These calculated values have been blurred a little, so none is exact

Task: estimate the approximate DFT-HSE06 result for Ti on Si's site next to a vacancy of N in beta-Si3N4 [P63/m].
Answer: (1−/0) level relative to the valence band maximum 2.97 eV